Predictions of a model fitted to DFT for real and hypothetical materials (not simulated directly):

Calculations on the (101) facet of orthorhombic SrCa₂Rh in Pnma with ML-DFT-r2SCAN yield an E_surf of 0.5 J m-2.
With ML-DFT-HSE06, we obtain for monoclinic LiCo(TeO₄)F in P2₁/c an electronic part of the relative permittivity (εel) of 3.3.
Calculations on trigonal Y₉TiB₄PS₆ in P-3 with ML-DFT-r2SCAN yield a ΔEf of -1.6 eV atom⁻¹.
With ML-DFT-r2SCAN, we obtain for orthorhombic Mn₅CdS₃ in Cmmm a ΔEf of -0.6 eV atom⁻¹.
Calculations on amorphous Co₀.₇₈P₀.₁₃Si₀.₀₉ with ML-DFT-r2SCAN (remark: a learned potential made the glass; the modulus is about 15% above a fully relaxed glass's) yield an elastic modulus of 167 GPa.
With ML-DFT-r2SCAN, we obtain for a neutral Sc vacancy in monoclinic Sm₅Sc₅Sb₄ in C2/c (at the Sc-rich extreme) an E_f of 0.8 eV.
Calculations on Na16Mo2S3N4O5 in P-1 with ML-r2SCANh yield an estimated energy gap of 3.1 eV.
Calculations on the interface of Al₀.₆₈₇₅In₀.₃₁₂₅As with GaSb₀.₁₂₅As₀.₈₇₅ grown on MgSe(001) with ML-HSE06 + spin-orbit coupling (remark: this method failed a lab check) yield an Ec(second layer) - Ec(first layer) of -0.5 eV.
Calculations on Sc3As2 in P-3m1 with ML-DFT-PBEsol yield a bulk resistivity at room temperature of 45 micro-ohm cm.
With ML-HSE06 + spin-orbit coupling, we obtain for the interface of Cd₀.₈₁₂₅Zn₀.₁₈₇₅Se with GaSb₀.₈₁₂₅As₀.₁₈₇₅ grown on GaAs(001) (remark: this method failed a lab check) an Ec(second layer) - Ec(first layer) of 0.7 eV.
With ML-DFT-r2SCAN, we obtain for the BAs (001)/MoN interface a specific interfacial energy of -2.5 J m-2.
Calculations on orthorhombic Zr₂O₃ (dizirconium trioxide) in Pmc2₁ with ML-DFT-r2SCAN yield a G-modulus of 128 GPa.
With ML-HSE06 on a learned potential's paths, we obtain for interstitial Sn (Snᵢ) diffusion in trigonal Sn₄Nb₂O₉ in P-3c1 (ion charge: 2, path: the easiest) an E_mig of 0.8 eV.
Calculations on a neutral Se vacancy in monoclinic Pd₈TeSe₂ in C2/m (at the Se-rich extreme) with ML-DFT-r2SCAN yield an E_f of 1.8 eV.
Calculations on triclinic K₂Ga₂O(PO₄)₂ in P-1 with ML-DFT-r2SCAN yield an electron effective mass of 0.5 m_e.
With ML-DFT-r2SCAN, we obtain for crystalline Nb3ZrN4 on amorphous SiO2 (remark: a learned potential made the glass) an ideal work of separation with unrelaxed surfaces of 0.7 J m-2.